- amorphous Ga55As20Se25: ML-r2SCAN+rVV10 (remark: a learned potential made the glass) E-modulus 61 GPa
- amorphous Fe–Co–B alloy (53 at.% Fe, 35 at.% Co and 12 at.% B): ML-r2SCAN (remark: a learned potential made the glass; the modulus is about 15% above a fully relaxed glass's) E-modulus 163 GPa